Neural-network predictions for possibly hypothetical materials (not calculations)

[ML-r²SCAN] NdTm9Bi2Pt2Sn7Ge2SiO42 (#12), temperature: 300: isotope-pure κ_ph at T = 300 K, averaged over directions (BTE, r2SCAN) = 2.20 W/m·K